crystal, symmetry, functional, electron effective mass for density of states calculations [m0]
BaVF₆, No. 166, ML-r²SCAN, 11.7
Li₂UO₂(SeO₃)₂, No. 14, ML-r²SCAN, 28
Rb₃LiSi₄, No. 62, ML-r²SCAN, 1.52
Ca₂(O₂)F₅, No. 65, ML-r²SCAN, 8.7
Sr₂PbWO₆, No. 2, ML-r²SCAN+U, 1.55
CsN₃, No. 140, ML-r²SCAN, 1.57
LuGaSe₃, No. 9, ML-r²SCAN+rVV10, 0.79
Zn₃Ga₃Fe₃Te₈O₄, No. 21, ML-r²SCAN+rVV10, 2.8